Predictions of a model fitted to DFT for known or invented materials (not simulated directly).

Q: What does ML-r2SCAN+rVV10 give for a neutral Fe vacancy in MgFeS2 (Cm) (Fe-rich)?
A: The ΔEf is 1.51 eV.

Task: estimate the ML-r²SCAN result for a neutral Se vacancy in BeCd3Se4 (P-4m2) (Se-rich).
Answer: ΔEf 2.57 eV

Q: What does ML-r2SCAN+rVV10 give for a neutral cobalt vacancy (VCo) in cubic Co3 Ir1 S8 Zn2 (No. 215) (in the cobalt-rich limit)?
A: The ΔEf is 2.86 eV.

Task: estimate the ML-r²SCAN result for a neutral La vacancy in LaNi4Sn2 (I4/mcm) (La-rich).
Answer: ΔEf 3.92 eV

Q: What does ML-r²SCAN give for a neutral Hf vacancy in HfB2 (P6/mmm) (Hf-rich)?
A: The ΔEf is 5.30 eV.

Q: What does ML-r²SCAN give for a neutral Mo vacancy in YRuMo (P-62m) (Mo-rich)?
A: The ΔEf is 1.81 eV.

Task: estimate the ML-r²SCAN result for a neutral gold vacancy (VAu) in monoclinic Ag3 Au4 In2 (No. 12) (in the gold-rich limit).
Answer: ΔEf 0.39 eV

Q: What does ML-r²SCAN give for a neutral bismuth vacancy (VBi) in orthorhombic Bi1 Ga1 Pd1 (No. 58) (in the bismuth-rich limit)?
A: The ΔEf is 1.29 eV.

Q: What does ML-r²SCAN give for a neutral gold vacancy (VAu) in orthorhombic Au1 Ba2 Se3 (No. 69) (in the gold-rich limit)?
A: The ΔEf is 0.90 eV.

Task: estimate the ML-r²SCAN result for a neutral yttrium vacancy (VY) in hexagonal In4 Pt4 Y1 (No. 194) (in the yttrium-rich limit).
Answer: ΔEf 4.68 eV

Task: estimate the ML-r2SCAN+rVV10 result for a neutral sulfur vacancy (VS) in tetragonal Ni1 Pt4 S5 (No. 131) (in the sulfur-rich limit).
Answer: ΔEf 3.55 eV

Q: What does ML-r²SCAN give for a neutral gold vacancy (VAu) in hexagonal Au1 N2 Ti4 Zn1 (No. 187) (in the gold-rich limit)?
A: The ΔEf is 1.80 eV.

Task: estimate the ML-r²SCAN result for a neutral Ga vacancy in GaAl12 (R-3m) (Ga-rich).
Answer: ΔEf 0.47 eV

Q: What does ML-r²SCAN give for a neutral O vacancy in Zr2CO (R-3m) (O-rich)?
A: The ΔEf is 5.45 eV.

Q: What does ML-r²SCAN give for a neutral nitrogen vacancy (VN) in tetragonal C9 Hf13 N7 Ta2 W1 (No. 123) (in the nitrogen-rich limit)?
A: The ΔEf is 1.13 eV.

Task: estimate the ML-r²SCAN result for a neutral copper vacancy (VCu) in triclinic Al2 Ca2 Cu1 Sn3 (No. 2) (in the copper-rich limit).
Answer: ΔEf 0.57 eV

Q: What does ML-r2SCAN+U give for a neutral oxygen vacancy (VO) in triclinic O8 Pb3 Ti3 (No. 2) (in the oxygen-rich limit)?
A: The ΔEf is 5.22 eV.

Q: What does ML-r²SCAN give for a neutral molybdenum vacancy (VMo) in monoclinic Al5 Au4 Mo6 Sr3 Y3 (No. 13) (in the molybdenum-rich limit)?
A: The ΔEf is 2.04 eV.

Q: What does ML-r²SCAN give for a neutral B vacancy in MoAlB (Cmcm) (B-rich)?
A: The ΔEf is 1.00 eV.

Q: What does ML-r²SCAN give for a neutral titanium vacancy (Vac_{Ti}) in tetragonal Ba3 N6 Ti2 V1 (No. 129) (in the titanium-rich limit)?
A: The ΔEf is 5.46 eV.

Task: estimate the ML-r²SCAN result for a neutral rhodium vacancy (VRh) in orthorhombic Al1 Ba1 In2 Rh1 (No. 70) (in the rhodium-rich limit).
Answer: ΔEf 2.16 eV

Task: estimate the ML-r2SCAN+rVV10 result for a neutral sulfur vacancy (VS) in tetragonal P2 S6 Th1 (No. 84) (in the sulfur-rich limit).
Answer: ΔEf 1.37 eV

Q: What does ML-r²SCAN give for a neutral zinc vacancy (VZn) in rhombohedral Pd7 Sr8 Zn5 (No. 148) (in the zinc-rich limit)?
A: The ΔEf is 0.97 eV.

Task: estimate the ML-r²SCAN result for a neutral O vacancy in Sc6TeO12 (R-3) (O-rich).
Answer: ΔEf 3.37 eV

Q: What does ML-r²SCAN give for a neutral lithium vacancy (VLi) in orthorhombic Li2 O4 Pd3 (No. 71) (in the lithium-rich limit)?
A: The ΔEf is 3.02 eV.

Q: What does ML-r2SCAN+rVV10 give for a neutral silicon vacancy (VSi) in orthorhombic Al1 Ir3 Si3 Sn1 Te12 (No. 18) (in the silicon-rich limit)?
A: The ΔEf is 1.76 eV.

Q: What does ML-r2SCAN+rVV10 give for a neutral arsenic vacancy (VAs) in monoclinic As1 Os1 S1 (No. 14) (in the arsenic-rich limit)?
A: The ΔEf is 4.22 eV.

Q: What does ML-r2SCAN+U give for a neutral oxygen vacancy (VO) in orthorhombic Ca2 I1 O6 Rb1 (No. 58) (in the oxygen-rich limit)?
A: The ΔEf is 2.37 eV.

Q: What does ML-r²SCAN give for a neutral calcium vacancy (VCa) in monoclinic Ca5 Pt2 (No. 15) (in the calcium-rich limit)?
A: The ΔEf is 1.56 eV.

Task: estimate the ML-r²SCAN result for a neutral zinc vacancy (VZn) in orthorhombic Ca3 Pd2 Zn9 (No. 71) (in the zinc-rich limit).
Answer: ΔEf 0.93 eV

Q: What does ML-r²SCAN give for a neutral zirconium vacancy (VZr) in rhombohedral Al1 Os1 Ru6 Zr6 (No. 148) (in the zirconium-rich limit)?
A: The ΔEf is 4.01 eV.

Task: estimate the ML-r²SCAN result for a neutral Be vacancy in Be3(PO4)2 (P21/c) (Be-rich).
Answer: ΔEf 9.68 eV